| Formula | Symmetry | Case | Functional | Remark | Result |
|---|---|---|---|---|---|
| C15H12BrCuO | No. 4 | - | ML-HSE06 | - | estimated band gap 2.8 eV |
| a-Al0.5Ca0.5O0.76N0.33 on a SiGe3 substrate | - | - | ML-r2SCAN with hybrid band edges | a learned potential made the glass; this method failed a lab check | electron barrier 1.7 eV |
| strontium scandium copper telluride SrScCuTe3 | No. 63 | germanium-for-strontium substitution (Ge_Sr) | ML-DD-RSH-CAM | further charges may be stable | transition level above valence band (+1/0) 0.0 eV |
| melt-quenched amorphous Si0.88Ta0.12O1.12N0.63 | - | - | an ML model of a learned potential | - | density 3.3 g/cm³ |